According to ML-r2SCAN+rVV10 with HSE06 band edges, the 2H-AgAlO2(10-10)/rhombohedral GeSb2Te4(0001) heterojunction has a band offset VBM(AgAlO2) − VBM(GeSb2Te4) of -1.80 eV.
According to ML-r2SCAN+rVV10 with HSE06 band edges, the cubic ZnSe(110)/cubic TiCoSb(110) heterojunction has a band offset VBM(ZnSe) − VBM(TiCoSb) of -1.16 eV.